# Approximate values from a learned model for real and hypothetical materials

Crystal & Symmetry & Case & Method & Formation energy E$_f$ [eV] \\
\hline
CaNi$_7$O$_{12}$ & No. 204 & neutral Ni vacancy ($\mathrm{V_{Ni}}$), Ni-rich & ML-r2SCAN+U & 4.52 \\